Machine-learning estimates, not calculations

{"compound": "LiAlO2(100)–La(001) interface", "method": "ML-predicted r²SCAN+rVV10", "remark": "this method failed a lab check: a work of adhesion's change between two substrates", "interface separation energy [J/m^2]": 0.46}
{"compound": "Fm-3m HoS(100) on R-3m NaErS2(10-14)", "method": "ML-predicted r²SCAN+rVV10", "remark": "this method failed a lab check: work of separation", "work of separation per unit area [J/m^2]": 1.46}
{"compound": "R-3m Bi(01-12) with a Pm-3m TbZn(100) overlayer", "method": "ML-predicted r²SCAN+rVV10", "work of separation per unit area [J/m^2]": 2.05}
{"compound": "F-43m BeTe(110) with a P21/c Pd7Se2(001) overlayer", "method": "ML-predicted r²SCAN+rVV10", "remark": "this method failed a lab check: work of separation", "work of separation per unit area [J/m^2]": 1.16}
{"compound": "Fm-3m HfO2(110) with a P4/mbm Hf3Si2(110) overlayer", "method": "ML-predicted r²SCAN+rVV10", "remark": "this method failed a lab check: work of separation", "work of separation per unit area [J/m^2]": 2.56}
{"compound": "I4/m Hf5Te4(110) on Pnma Ni2Ge(001)", "method": "ML-predicted r²SCAN+rVV10", "work of separation per unit area [J/m^2]": 2.32}
{"compound": "Pm-3m Sc3InN(100) on P4/mbm Nb3Si2(100)", "method": "ML-predicted r²SCAN+rVV10", "work of separation per unit area [J/m^2]": 3.09}
{"compound": "C2221 Y3TaO7(110) with a P-6m2 ZrTe(10-10) overlayer", "method": "ML-predicted r²SCAN+rVV10", "remark": "this method failed a lab check: work of separation", "work of separation per unit area [J/m^2]": 0.63}
{"compound": "F-43m CdTe(100) with an I4/mmm Ba2PbO4(001) overlayer", "method": "ML-predicted r²SCAN+rVV10", "work of separation per unit area [J/m^2]": 0.53}
{"compound": "Fd-3m Y2Ti2O7(110) on F-43m TiCoSb(110)", "method": "ML-predicted r²SCAN+rVV10", "work of separation per unit area [J/m^2]": 1.27}
{"compound": "P63/mmc WB2(0001) with an I4/mmm Y2BiO2(103) overlayer", "method": "ML-predicted r²SCAN+rVV10", "work of separation per unit area [J/m^2]": 2.38}
{"compound": "I4/mcm RbN3(100) on F-43m YNiSb(110)", "method": "ML-predicted r²SCAN+rVV10", "work of separation per unit area [J/m^2]": 1.07}